{"formula": "BaTe(100)/PtCoO2(0001) interface", "xc": "ML-r2SCAN+rVV10", "remark": "this method failed a lab check", "work per unit area to separate the interface into two free surfaces [J/m^2]": 2.4}
{"formula": "Fm-3m LiCl(100) on Pnma SrCaSn(100)", "xc": "ML-r2SCAN+rVV10", "remark": "this method failed a lab check", "work per unit area to separate the interface into two free surfaces [J/m^2]": 0.3}
{"formula": "Mo2B(101)/GaP(100) interface", "xc": "ML-r2SCAN+rVV10", "remark": "this method failed a lab check", "work per unit area to separate the interface into two free surfaces [J/m^2]": 3.4}
{"formula": "Cu2GeSe3(010)/Nb2B3(010) interface", "xc": "ML-r2SCAN+rVV10", "remark": "this method failed a lab check", "work per unit area to separate the interface into two free surfaces [J/m^2]": 2.9}
{"formula": "YSb(100)/rhombohedral Al2O3(0001) interface", "xc": "ML-r2SCAN+rVV10", "remark": "this method failed a lab check", "work per unit area to separate the interface into two free surfaces [J/m^2]": 1.2}
{"formula": "SrMg2Bi2(0001)/SnS(100) interface", "xc": "ML-r2SCAN+rVV10", "remark": "this method failed a lab check", "work per unit area to separate the interface into two free surfaces [J/m^2]": 0.5}
{"formula": "SrTiO3(100)/Ba2ZrS4(001) interface", "xc": "ML-r2SCAN+rVV10", "remark": "this method failed a lab check", "work per unit area to separate the interface into two free surfaces [J/m^2]": 1.1}
{"formula": "LiC(011)/TcP3(100) interface", "xc": "ML-r2SCAN+rVV10", "remark": "this method failed a lab check", "work per unit area to separate the interface into two free surfaces [J/m^2]": 0.7}
{"formula": "KMgF3(110)/CdSnAs2(110) interface", "xc": "ML-r2SCAN+rVV10", "remark": "this method failed a lab check", "work per unit area to separate the interface into two free surfaces [J/m^2]": 0.6}
{"formula": "LiGa(111)/Ca2SnO4(111) interface", "xc": "ML-r2SCAN+rVV10", "remark": "this method failed a lab check", "work per unit area to separate the interface into two free surfaces [J/m^2]": 1.4}
{"formula": "Gd2BiO2(101)/LiNbO3(11-20) interface", "xc": "ML-r2SCAN+rVV10", "remark": "this method failed a lab check", "work per unit area to separate the interface into two free surfaces [J/m^2]": 1.5}
{"formula": "Nb(110)/hexagonal NbN(10-12) interface, coincidence cell 3", "xc": "ML-r2SCAN+rVV10", "remark": "this method failed a lab check", "work per unit area to separate the interface into two free surfaces [J/m^2]": 4.3}